Output of a DFT surrogate (not first-principles results):

[ML-r2SCAN with HSE06's shift] TeO2-GeO2-ZnO-SiO2 glass (30 mol% GeO2, 10 mol% ZnO and 7 mol% SiO2, balance TeO2) (remark: a learned potential made the glass; this method failed a lab check): estimated optical gap E_opt from Tauc extrapolation = 3.86 eV
[ML-HSE06 hybrid DFT] YInTe2 (space group R-3m, rhombohedral): estimated electronic band gap = 0.37 eV
[ML-r2SCAN+rVV10] ZrICl (space group Pnnm, orthorhombic), temperature: 300: isotopically pure average lattice thermal conductivity at 300 K (r2SCAN, BTE) = 11.3 W/m·K
[ML-r2SCAN meta-GGA] Ba4MgCu2Pd4Pt (space group P-42m): estimated electronic band gap = 0.00 eV
[ML-r2SCAN with HSE06 band edges] Ca3Ga2P4 (space group Pmn21, orthorhombic), phosphorus vacancy (V_P), in the growth limit that most favours this defect (remark: further charges may be stable): defect formation energy with EF halfway between the VBM and CBM = 1.50 eV
[ML-HSE06 hybrid DFT] NaCrV2O7 (space group P2/c, monoclinic): ΔHf = -2.38 eV atom⁻¹
[ML-HSE06 hybrid DFT] NaSn3Sb4Te4 (space group P3m1, trigonal): estimated electronic band gap = 0.00 eV
[ML-HSE06 hybrid DFT] Mg3Mo7O24 (space group R3), Mg vacancy (remark: further charges may be stable): E(−1/0) - E_VBM = 1.57 eV
[ML-HSE06 + SOC] In0.25Ga0.75As/In0.5625Al0.4375As on GaAs(001) (remark: this method failed a lab check): VBO (first layer − the second layer) = 0.15 eV
[ML-r2SCAN+rVV10] single-layer SnSe2 on a NiSi2 (111) electrode: rigid work of separation = 0.91 J m-2
[ML-r2SCAN+rVV10 with HSE06 band edges] N15H13F (space group Cc, monoclinic), hydrogen vacancy (V_H) (remark: further charges may be stable): E(−1/0) - E_VBM = 2.80 eV
[ML-r2SCAN meta-GGA] bcc Ru, dilute Zn impurity: solution energy relative to the elemental solute = 0.11 eV